Rough figures, taken from calculations and perturbed at random

Within approximate HSE06, Si_int in the +4 charge state in ZnS (F-43m) (zinc-blende) (remark: In r2SCAN a form with the displaced host atom further from the guest, or the host further rearranged, lies up to 0.5 eV below the lowest compact form) is found to have an activation energy for migration (in all three dimensions) of 2.25 eV.
A Mg atom occupying a Si site paired with a Cu_i interstitial in α-quartz SiO2 (P3221) was studied in approximate HSE06 (remark: Mg_Si–Cu_i(+1) can rearrange into a lower defect; Mg_Si–Cu_i(0) can rearrange into a lower defect; Mg_Si–Cu_i can rearrange into a lower defect), where its transition level below conduction band (+1/0) equals 6.75 eV.
Within approximate r2SCAN, Ga migration by the interstitial mechanism in GeO2 (P3121) (α-quartz, charge +1) (remark: The lowest form's or the saddle's largest moves, in the smaller cell and then in HSE06, add up to over 0.8 Å, so HSE06's value is less sure) is found to have a migration energy (along [0 0 1]) of 1.02 eV.
Within approximate HSE06, the Al-on-Ge substitution in the first coordination shell of the N_Ge substitutional defect in diamond-cubic Ge (Fd-3m) is found to have a binding energy (positive if they attract) (Al_Ge(-1) + N_Ge(+1) → Al_Ge–N_Ge(0)) of 1.28 eV.
The Mg_B substitutional defect adjacent to a vacancy left by a missing B atom in c-BN was studied in approximate HSE06 (remark: Mg_B–v_B can rearrange into a lower defect), where its pair binding energy (Mg_B(-1) + v_B(-2) → Mg_B–v_B(-3)) equals -0.38 eV.
Ge at a Ga site paired with Ti replacing a Ga atom in β-Ga2O3 was studied in approximate HSE06, where its transition level for +2/+1 relative to the VBM equals 3.38 eV.
Sc substituting for Hf and one Sr atom in place of a host Hf atom side by side in HfZrO4 (Pc) (an ordered alloy) was studied in approximate HSE06, where its neutral complex dissociation energy equals 1.63 eV.
Within approximate HSE06, a nitrogen atom occupying an oxygen site in hafnon (HfSiO4) (remark: N_O(+5) may not be converged; the host may rearrange around N_O(+5)) is found to have a ε(+5/+2) above the valence band maximum of 0.82 eV.
Within approximate HSE06, the Zn vacancy paired with the Se vacancy at nearest-neighbour distance in zinc-blende ZnSe (F-43m) is found to have a pair binding energy at total charge 0 of 2.57 eV.
Within approximate HSE06, Si on C's site next to interstitial F in 4H-SiC (P63mc) is found to have a pair binding energy for a Fermi level at the conduction band's bottom of 0.25 eV.
Within approximate HSE06, the 1NN complex of a single Ti atom replacing Hf with a single C atom replacing O in monoclinic HfO2 (remark: C_O–Ti_Hf(+6) may not be converged) is found to have a ε(+6/+4) referenced to the valence band edge of 2.22 eV.
Within approximate r2SCAN, migration of interstitial Zr in Si (Fd-3m) (diamond-cubic, charge 0, unpaired electrons: 2) (remark: At the lowest form or the saddle a carrier is only weakly bound, and spreads over much of the supercell) is found to have a migration energy (in all three dimensions) of 2.12 eV.
Within approximate HSE06, Hf migration by the interstitial mechanism in SiGe (F-43m) (ordered zinc-blende, charge +1, unpaired electrons: 3) (remark: If the spin changes on the way, to 1 unpaired electrons, the barrier in r2SCAN could be as low as 1.88 eV; If the spin changes on the way, to 1 unpaired electrons, the barrier in HSE06 could be as low as 1.95 eV) is found to have a long-range migration barrier (in all three dimensions) of 2.01 eV.
Within approximate HSE06, In on the Zn sublattice directly beside a single O vacancy in wurtzite ZnO (P63mc) is found to have a reaction energy gain for In_Zn(+1) + v_O(+2) → In_Zn–v_O(+3) of -1.2 eV.
Within approximate HSE06, nitrogen on the oxygen site beside a F_O substitution in α-Al2O3 is found to have a thermodynamic 0/-2 level above the valence band of 7.97 eV.
A vacancy on the In site in In0.5Ga0.5As, with In and Ga in alternate (001) planes (the real alloy is mostly random) was studied in approximate HSE06 (remark: v_In can rearrange into a lower defect), where its position of the -1/-2 level above the VBM equals 0.76 eV.
The F_i-F_i pair in InGaZnO4 (P2/m) (an ordered alloy) was studied in approximate HSE06, where its thermodynamic 0/-2 level above the valence band equals 1.77 eV.
Within approximate HSE06, Be_Ca–V_Ca pair in the -2 charge state in CaF2 (fluorite-type) is found to have a diffusion barrier (in all three dimensions) of 1.51 eV.
Within approximate r2SCAN, Fe migration by the interstitial mechanism in ZrO2 (P21/c) (monoclinic, charge +3, unpaired electrons: 3) (remark: If the spin changes on the way, to 5 unpaired electrons, the barrier in r2SCAN could be as low as 2.87 eV; If the spin changes on the way, to 5 unpaired electrons, the barrier in HSE06 could be as low as 2.59 eV) is found to have a rate-limiting migration barrier (along [1 0 1]) of 3.31 eV.
Within approximate HSE06, an empty O lattice site directly beside a single Si vacancy in ZrSiO4 (I41/amd) (remark: v_O–v_Si can rearrange into a lower defect; v_Si can rearrange into a lower defect) is found to have a binding energy (positive if they attract) (v_O(+2) + v_Si(-4) → v_O–v_Si(-2)) of 5.09 eV.
Within approximate HSE06, a nearest-neighbor pair of silicon replacing an aluminum atom and a Si_Al substitution in wurtzite AlN (remark: at or just beyond a band edge in HSE06) is found to have a 0/-2 level relative to the VBM of 5.38 eV.
The nearest-neighbour pair of Si at a site normally held by Al and a single H interstitial in rhombohedral LaAlO3 was studied in approximate HSE06 (remark: Si_Al–H_i(+2) is lower with its parts further apart), where its ε(+2/0) − E_V equals 4.25 eV.
Within approximate r2SCAN, As in interstitial configuration in charge state +1 in C (diamond-cubic, unpaired electrons: 2) (remark: If the spin changes on the way, to 0 unpaired electrons, the barrier in r2SCAN could be as low as 7.98 eV; If the spin changes on the way, to 0 unpaired electrons, the barrier in HSE06 could be as low as 7.86 eV) is found to have a migration energy (in all three dimensions) of 8.4 eV.
Within approximate r2SCAN, Co migration by the interstitial mechanism in GaN (P63mc) (wurtzite, charge +2, unpaired electrons: 3) is found to have a migration energy (within the (0 0 1) plane) of 1.21 eV.
Within approximate HSE06, F at a site normally held by O and the F_O substitutional defect side by side in antiferrodistortive SrTiO3 (remark: sensitive to the host's soft mode; the perfect host can distort, which the reference lacks) is found to have a Fermi-level-dependent binding energy at mid-gap of -0.19 eV.
Mg in interstitial configuration in charge state +2 in La2O3 (hexagonal) was studied in approximate HSE06 (remark: The lowest form's or the saddle's largest moves, in the smaller cell and then in HSE06, add up to over 0.8 Å, so HSE06's value is less sure), where its migration enthalpy (within the (0 0 1) plane) equals 0.77 eV.
Vacancy-mediated Pt_Ni (V_Ni partner) in NiSi (Pnma) (orthorhombic) was studied in approximate r2SCAN, where its migration barrier (along [0 1 0]) equals 2.93 eV.
A nearest-neighbor pair of tin at an indium site and magnesium in place of one indium atom in zinc-blende InP was studied in approximate HSE06, where its complex binding energy for total charge 0 equals 0.26 eV.
N substituting for O immediately neighbouring substitutional Ca on the Y site in bixbyite Y2O3 was studied in approximate HSE06, where its binding energy of the -2 complex equals -0.19 eV.
Within approximate r2SCAN, vacancy-assisted As on P sites (with V_P) in the -1 charge state in GaP (zinc-blende) is found to have a migration barrier (in all three dimensions) of 2.04 eV.
Within approximate HSE06, the V_S-H_i pair in bulk 2H-WS2 is found to have a ε(0/-1) above the valence band maximum of 1.53 eV.
Within approximate HSE06, the Si_N-O_i pair in β-Si3N4 (remark: Si_N–O_i(+1) can rearrange into a lower defect; the host may rearrange around Si_N–O_i(+1); Si_N–O_i can rearrange into a lower defect) is found to have a location of ε(+1/-1) above the valence band edge of 2.62 eV.